Output of a DFT surrogate for materials that may not exist (not calculations).

formula & theory & unrelaxed W$_{sep}$ [J/m2] \\
\hline
monolayer WS2 on Ru(0001) & ML-r2SCAN+rVV10 & 1.48 \\
1L gallium(II) sulfide/nickel disilicide (110) & ML-r2SCAN+rVV10 & 0.31 \\
1L palladium diselenide/gold (111) & ML-r2SCAN+rVV10 & 0.83 \\
1L arsenene/CuZn (110) & ML-r2SCAN+rVV10 & 0.86 \\